These calculated values have been blurred a little, so none is exact.

Within the approximate r²SCAN+rVV10 approximation, the ideal work of separation (W_sep) for Cu(001) on InTaO4(010) (wolframite structure) (remark: this method failed a lab check: a work of adhesion's change between two substrates) takes the value 1.46 J m⁻².
Approximate r²SCAN+rVV10 | Pm-3m NdCd(110) on Pm-3m LaZn(110) | separation work | 1.72 J m⁻²
As for GeS(100) with a Sb2Te(0001) overlayer (remark: this method failed a lab check: work of separation), the separation work with approximate r²SCAN+rVV10 comes out at about 0.42 J m⁻².
The approximate r²SCAN+rVV10 value of the ideal work of separation (W_sep) for the Cd(0001)/VC(001) interface is about 1.30 J m⁻².
Q: What is the approximate r²SCAN+rVV10 separation work for Pt2Si3(10-10) with a CuAu3(100) overlayer? A: about 2.2 J m⁻².
For a system consisting of CaGa4O7(100) with a Cr3Si(111) overlayer (remark: this method failed a lab check: work of separation), the approximate r²SCAN+rVV10 separation work is about 2.82 J m⁻².
